# Estimates from a network trained on simulations for materials that may not exist (not first-principles results)

We ran ML-r2SCAN on Sr3Mo11 [Immm] and found that its least unscreened plasma energy over polarisations is 2.0 eV.